compound & functional & interface energy [J/m²] \\
\hline
ZnO(10$\bar{1}$0) covered by VNi$_3$ & ML-r²SCAN & 1.35 \\
TiOs on 4H-SiC(0001) & ML-r²SCAN & 2.53 \\
ZrRu on O-terminated diamond(001) & ML-r²SCAN & -5.15 \\
AlSb(110) covered by LaSn$_3$ & ML-r²SCAN & 0.16 \\
c-BN(110) covered by PdGe & ML-r²SCAN & 3.90 \\
c-BN(110) covered by Co & ML-r²SCAN & 4.53 \\
InAs(110) covered by Nb$_3$Te & ML-r²SCAN & 0.50 \\
InAlP$_2$(001) covered by PdH & ML-r²SCAN & -0.17 \\
BP(110) covered by Os & ML-r²SCAN & 2.36 \\
IrGa on ZnTe(110) & ML-r²SCAN & 0.88 \\
AlN(000$\bar{1}$) covered by NbGe$_2$ & ML-r²SCAN & 2.50 \\
RuGa on Ge(111) & ML-r²SCAN & 0.66 \\
ZnS(001) covered by Sc$_5$Si$_3$ & ML-r²SCAN & -0.89 \\
Rh2Sn on ZnO(0001) & ML-r²SCAN & 1.23 \\
BP(001) covered by TiPdGe & ML-r²SCAN & 1.19 \\
Ga$_2$AsSb(001) covered by Zr$_2$Si & ML-r²SCAN & 0.20 \\
Er3Si5 on BAs(110) & ML-r²SCAN & 0.16 \\
ZrC on CdZnTe2(001) & ML-r²SCAN & 0.57 \\
PdSn on c-BN(001) & ML-r²SCAN & 5.04 \\
InAlP$_2$(001) covered by TiSi$_2$ & ML-r²SCAN & 0.73 \\
FeB4 on Si(111) & ML-r²SCAN & 1.33 \\
InAs(110) covered by NbGe$_2$ & ML-r²SCAN & 1.16 \\
β-Ga$_2$O$_3$($\bar{2}$01) covered by PdCoO$_2$ & ML-r²SCAN & 0.42 \\
YZn12 on AlGaN2(0001) & ML-r²SCAN & 1.24 \\
AlP(110) covered by LaIr$_2$ & ML-r²SCAN & 0.44 \\
BP(110) covered by TiB$_2$ & ML-r²SCAN & 2.68 \\
Si(110) covered by HfRh, with Pt segregated at the interface & ML-r²SCAN & -0.37 \\
F-terminated diamond(001) covered by Hf$_5$Sn$_3$ & ML-r²SCAN & -2.53 \\
c-BN(110) covered by NbPt$_2$ & ML-r²SCAN & 3.95 \\
ZnS(001) covered by TiAl$_2$ & ML-r²SCAN & 0.56 \\
YIn on GaN(000-1) & ML-r²SCAN & 0.36 \\
Ti3Au on InAs(001) & ML-r²SCAN & -0.08 \\